Estimates from a network trained on simulations for materials that may not exist.

ML-r2SCAN+U gives the (20-1) face of Bi2O3 [C2/m] an ionization energy of 5.35 eV.
ML-r2SCAN+rVV10 predicts that the HfSe2 monolayer/Ni(111) interface has a unrelaxed work of separation of 1.13 J/m².
ML-DFT (r2SCAN) gives the (411) face of Ti12Ir6Al [Im-3] a work function of 3.92 eV.
ML-hybrid DFT (HSE06) gives a Ca self-interstitial in Ca2PO3N [Pnma] (remark: further charges may be stable) a transition level above valence band (+1/0) of 4.63 eV.
ML-r2SCAN with HSE06 band edges gives interstitial H in YCuTeS [P21/c] (remark: further charges may be stable) a transition level above valence band (+1/0) of 0.42 eV.
ML-r2SCAN+rVV10 with HSE06 band edges gives the SnS monolayer/VS2 interface (remark: this method failed a lab check) an electron barrier of 1.83 eV.
ML-DFT (r2SCAN) predicts that Sc3Zn10Au3 [Cmmm] has a predicted band gap of 0.00 eV.
ML-DFT (r2SCAN) predicts that YAg2Zn2V3O12 [I41/acd] has a hole mass of 8.6 m_e.
ML-r2SCAN with HSE06 band edges gives LaS on Si(111), with segregated B (remark: this method failed a lab check) an electron barrier of 0.67 eV.
ML-RPBE gives the (10-10) face of TaIr2O6 [P63mc] an adsorption energy of Cl by RPBE of -0.81 eV.
ML-DFT (r2SCAN) predicts that a TaPd2 contact on ZnS(001) has an interface energy of 1.02 J/m².
ML-DFT (r2SCAN) gives Ni2In on Ge(001) an interface energy of 0.09 J/m².
ML-DFT (r2SCAN) predicts that amorphous TiZrAlGeOx (Ti:Zr:Al:Ge = 73:13:10:4) (remark: a learned potential made the glass) has a static dielectric constant of 25.8.
ML-DFT (r2SCAN) predicts that amorphous GeZnOx (Ge:Zn = 78:22) (remark: a learned potential made the glass) has a static dielectric constant of 7.7.
ML-r2SCAN with HSE06's shift gives amorphous HfLaTiYOx (Hf:La:Ti:Y = 36:28:23:13) (remark: a learned potential made the glass; this method failed a lab check) a predicted Tauc gap of 4.57 eV.
ML-HSE06+SOC gives the In0.9375Al0.0625As/In0.1875Al0.8125P heterojunction, (001) orientation, at the in-plane lattice constant of InP (remark: this method failed a lab check) an electron barrier from the first layer into the second of 0.50 eV.
ML-r2SCANh gives Ca2Ge3O8 [C2/m] (remark: without LO-TO splitting) a top optical phonon of 745 cm-1.
ML-DFT (r2SCAN) gives a neutral S monovacancy in VS [P2/m] (sulfur-rich environment) a defect formation energy of 4.25 eV.
ML-r2SCAN+D3 gives amorphous Ga–Te (23 at.% Ga and 77 at.% Te) (remark: a learned potential made the glass) a formation energy of -0.10 eV/atom.
ML-DFT (r2SCAN) gives Cs5Te3Mo4PO22 [Cmm2] a predicted band gap of 2.98 eV.
ML-r2SCAN+rVV10 predicts that amorphous Ge39As7Se54 (remark: a learned potential made the glass) has a density of 4.55 g/cm³.
ML-DFT (r2SCAN) predicts that the (103) face of SrRh2Ge2 [I4/mmm] has a work function of 3.76 eV.
ML-r2SCAN on a learned potential's paths gives migration of the Ca vacancy in Ca7Nb15BiO47 [Pm] (ion charge: 2, path: the easiest) a migration barrier of 2.30 eV.
ML-r2SCAN+rVV10 with HSE06 band edges predicts that Ga(010) on Mg2SiO4(100) (olivine structure) has an electron barrier of 3.18 eV.